{"compound": "KCa2AlS4", "space_group": "P2_1/m", "method": "ML-r2SCAN+rVV10", "conduction-band effective mass [m_e]": 0.60}
{"compound": "BaAuSi", "space_group": "P3m1", "method": "ML-r²SCAN", "plasma frequency [eV]": 4.21}
{"compound": "SrTaAsPdO8", "space_group": "P2", "system": "absolute temperature 300 K", "method": "ML-r²SCAN", "isotopically pure lattice thermal conductivity [W/m-K]": 4.6}
{"compound": "antimony pentachloride", "space_group": "P-1", "method": "ML-r2SCAN+rVV10", "predicted electronic band gap [eV]": 2.14}
{"compound": "CsCl-type ThTe(110)/cubic CoSi2(111) interface", "method": "ML-r2SCAN+rVV10", "remark": "this method failed a lab check", "work of separation [J m-2]": 2.22}
{"compound": "ScBO2Se", "space_group": "Cmc2_1", "system": "neutral oxygen vacancy (V_O), O-rich regime", "method": "ML-r²SCAN", "formation energy [eV]": 6.28}
{"compound": "B0.32Co0.32Fe0.26Al0.1 amorphous alloy", "method": "ML-r²SCAN", "remark": "a learned potential made the glass", "formation energy E_f [eV/atom]": -0.08}
{"compound": "BaMg9Ag2", "space_group": "I4_1/amd", "method": "ML-r²SCAN", "B_0 [GPa]": 39.2}
{"compound": "C5H5AgIN3O3", "space_group": "P2_12_12", "system": "nitrogen vacancy (V_N)", "method": "ML-HSE06", "remark": "further charges may be stable", "trap level E_t − E_v (0/-) [eV]": 2.14}
{"compound": "Fm-3m ErAs(100) on P-3m1 AgAlSe2(0001)", "method": "ML-r2SCAN+rVV10", "remark": "this method failed a lab check", "work of separation [J m-2]": 0.84}
{"compound": "Zn0.3125Cd0.6875Se/ZnS0.25Te0.75 on GaAs(001)", "method": "ML-HSE06 + SOC", "remark": "this method failed a lab check", "valence band offset E_v(Zn0.3125Cd0.6875Se) − E_v(ZnS0.25Te0.75) [eV]": -0.76}
{"compound": "Pd5B2", "space_group": "C2/m", "system": "(001) surface", "method": "ML-r²SCAN", "work function [eV]": 4.67}
{"compound": "NiAl(110) on top of Sb2O3(100)", "method": "ML-r2SCAN+rVV10 with HSE06 band edges", "n-type SBH [eV]": 1.14}
{"compound": "Cu(111) contact to 1L HfS2", "method": "ML-r2SCAN+rVV10", "W_ad (unrelaxed) [J m-2]": 0.96}
{"compound": "Ac2Si2O7", "space_group": "C2/m", "system": "native oxygen interstitial (O_i)", "method": "ML-HSE06", "remark": "further charges may be stable", "trap level E_t − E_v (+/0) [eV]": 0.72}
{"compound": "K2UNp2S6", "space_group": "C2/m", "method": "ML-r2SCAN+rVV10", "B_0 [GPa]": 37.5}